Q: What does ML-r²SCAN+rVV10 with HSE06 band edges give for Fm-3m KF(100) on P-4m2 AlInP2(112) [zincblende (110)]?
A: The valence-band offset (KF minus AlInP₂) is -3.99 eV.

Q: What does ML-r²SCAN+rVV10 with HSE06 band edges give for Pnnm RuAs₂(001) on top of I4/mmm Bi₂O₂Te(101)?
A: The valence-band offset (RuAs₂ minus Bi₂O₂Te) is 0.25 eV.

Task: estimate the ML-r²SCAN+rVV10 with HSE06 band edges result for C2/m Lu₂Si₂O₇(110) on top of Fd-3m ZnGa₂O₄(100).
Answer: valence-band offset (Lu₂Si₂O₇ minus ZnGa₂O₄) 0.37 eV

Q: What does ML-r²SCAN+rVV10 with HSE06 band edges give for P4/nmm BiOI(001) on P-4m2 CdZnTe2(112) [zincblende (110)]?
A: The valence-band offset (BiOI minus CdZnTe₂) is -1.70 eV.

Task: estimate the ML-r²SCAN+rVV10 with HSE06 band edges result for R-3m Bi₂Te₂S(0001) on top of P4/nmm LaOBr(001).
Answer: valence-band offset (Bi₂Te₂S minus LaOBr) 2.36 eV

Task: estimate the ML-r²SCAN+rVV10 with HSE06 band edges result for P42/mnm MgF2(101) on Fm-3m SnF3(100).
Answer: valence-band offset (MgF₂ minus SnF₃) -2.75 eV

Task: estimate the ML-r²SCAN+rVV10 with HSE06 band edges result for Fm-3m BaO(100) on top of P6₃/m LaBr₃(10-10).
Answer: valence-band offset (BaO minus LaBr₃) 2.92 eV

Q: What does ML-r²SCAN+rVV10 with HSE06 band edges give for P2₁/c Ba₂TiO₄(001) on top of P6₃mc BeO(10-10)?
A: The valence-band offset (Ba₂TiO₄ minus BeO) is 1.41 eV.

Q: What does ML-r²SCAN+rVV10 with HSE06 band edges give for R-3m AgScO₂(0001) on top of Fdd2 PdF₄(100)?
A: The valence-band offset (AgScO₂ minus PdF₄) is 1.35 eV.

Task: estimate the ML-r²SCAN+rVV10 with HSE06 band edges result for Fd-3m La₂Hf₂O₇(110) on top of R-3 CaPdF₆(01-12).
Answer: valence-band offset (La₂Hf₂O₇ minus CaPdF₆) 2.44 eV

Q: What does ML-r²SCAN+rVV10 with HSE06 band edges give for P4₂/nmc HfO₂(001) on top of P-1 In₄Sn₃O₁₂(001)?
A: The valence-band offset (HfO₂ minus In₄Sn₃O₁₂) is -0.02 eV.

Q: What does ML-r²SCAN+rVV10 with HSE06 band edges give for Fm-3m PbTe(110) on top of Pca2₁ ZrO₂(210)?
A: The valence-band offset (PbTe minus ZrO₂) is 3.05 eV.